Surrogate-model predictions

| crystal | space group | case | theory | result |
|---|---|---|---|---|
| 4H-SiC | - | tin in place of one silicon atom beside iodine substituting for silicon | surrogate HSE06 | binding energy of the complex formed via I_Si(+1) + Sn_Si(0) → I_Si–Sn_Si(+1) 0 eV |
| α-quartz SiO2 | - | complex of Al substituting for Si and N substituting for O | estimated HSE06 | energy lowering upon pairing, Al_Si(+1) + N_O(+1) + h⁺ → Al_Si–N_O(+3) 3.19 eV |
| monoclinic HfO2 | P21/c | nearest-neighbor pair of a Be_i interstitial and strontium at a hafnium site | surrogate HSE06 | neutral binding energy 7.58 eV |
| wurtzite GaN | - | substitutional Si on the Ga site paired with a single Y atom replacing Ga at nearest-neighbour distance | ML-estimated HSE06 | defect-pair binding energy for Si_Ga(+1) + Y_Ga(0) → Si_Ga–Y_Ga(+1) 0.14 eV |
| c-Si | - | complex of a H atom at an interstitial site and an extra, interstitial Si atom | surrogate HSE06 | complex binding energy with E_F at mid-gap 2.35 eV |